compound	symmetry	functional	remark	result
Pt3IrP	#166	ML-r2SCAN	-	resistivity ρ at 300 K 11.9 uOhm cm
CsRb2TlBr4	#10	ML-HSE06	-	estimated energy band gap 4.66 eV
TiV2N	Cmmm	ML-r2SCAN	-	heat of formation -0.96 eV/atom
amorphous silicon aluminum boron oxide (Al/(Si+Al+B) = 0.37, B/(Si+Al+B) = 0.19)	-	ML-r2SCAN+rVV10	a learned potential made the glass	gravimetric density 2.37 g cm⁻³